Estimated by a model fitted to DFT

zinc blende GeSi, phosphorus substitutional on silicon neighboring the vanadium interstitial, an ordered alloy; ML-predicted hybrid DFT (HSE06); Eb for P_Si^{+1} + vanadium_i^{0} + e⁻ → (P_Si–vanadium_i)^{0} (energy cost of separating the pair): 0.51 eV
monoclinic hafnium oxide (P2_1/c), titanium substitutional on hafnium neighboring a tungsten substitutional on hafnium; estimated hybrid DFT (HSE06) (remark: shallow levels aren't counted); (−3/−2) defect level above the top of the valence band: 5.55 eV
In2O3 (Ia-3), Bi migration by the interstitial mechanism, bixbyite, charge +3; ML-estimated hybrid DFT (HSE06); migration barrier: 1.6 eV
hexagonal gallium nitride, arsenic substitutional on gallium neighboring a selenium substitutional on nitrogen; ML-hybrid DFT (HSE06); Eb for As_Ga^{0} + Se_N^{+1} → (As_Ga–Se_N)^{+1} (energy cost of separating the pair): 0.57 eV
rutile SnO2 (P42/mnm), C on O's site next to interstitial F; ML-estimated hybrid DFT (HSE06); Eb for C_O^{+2} + F_i^{-1} → (C_O–F_i)^{+1} (energy cost of separating the pair): 1.38 eV
monoclinic zirconia (P2_1/c), molybdenum substitutional on zirconium neighboring the zirconium vacancy; surrogate hybrid DFT (HSE06); Eb for neutral defects (energy cost of separating the pair): 3.1 eV
zincite (zinc oxide), copper substitutional on zinc neighboring the cobalt interstitial; ML-estimated hybrid DFT (HSE06) (remark: shallow levels aren't counted); (+1/+2) defect level above the top of the valence band: 1.19 eV
4H-silicon carbide (P6_3mc), chlorine substitutional on carbon neighboring a sulfur substitutional on carbon; ML-hybrid DFT (HSE06) (remark: shallow levels aren't counted); (+3/+4) defect level below the bottom of the conduction band: 2.06 eV
α-alumina, lithium substitutional on aluminum neighboring a molybdenum substitutional on aluminum; surrogate hybrid DFT (HSE06) (remark: shallow levels aren't counted); (−1/0) defect level below the bottom of the conduction band: 4.56 eV
HZO (HfZrO4) (Pc), nitrogen substitutional on oxygen neighboring the potassium interstitial, an ordered alloy; ML-hybrid DFT (HSE06); Eb for N_O^{-1} + K_i^{+1} → (N_O–K_i)^{0} (energy cost of separating the pair): 0.31 eV
wurtzite BeO (P63mc), Hf on Be's site next to Ti on Be's site; ML-hybrid DFT (HSE06); Eb for neutral defects (energy cost of separating the pair): 1.57 eV
wurtzite aluminum nitride (P6_3mc), calcium substitutional on aluminum neighboring a manganese substitutional on aluminum; ML-hybrid DFT (HSE06); Eb for neutral defects (energy cost of separating the pair): 1.13 eV
zircon-type hafnium silicate, molybdenum substitutional on hafnium neighboring a sodium substitutional on hafnium; ML-hybrid DFT (HSE06); Eb for EF at the VBM (energy cost of separating the pair): -0.38 eV
alpha-quartz GeO2 (P3121), B on Ge's site next to Cl on O's site; estimated hybrid DFT (HSE06) (remark: shallow levels aren't counted); (0/+1) defect level above the top of the valence band: 0.58 eV
zinc blende gallium arsenide (F-43m), barium substitutional on gallium neighboring an iron substitutional on gallium; estimated hybrid DFT (HSE06); Eb for Ba_Ga^{+1} + Fe_Ga^{0} → (Ba_Ga–Fe_Ga)^{+1} (energy cost of separating the pair): 0.33 eV
diamond cubic silicon (Fd-3m), chlorine interstitial neighboring the oxygen interstitial; estimated hybrid DFT (HSE06); Eb for Cl_i^{+1} + O_i^{0} → (Cl_i–O_i)^{+1} (energy cost of separating the pair): 0.72 eV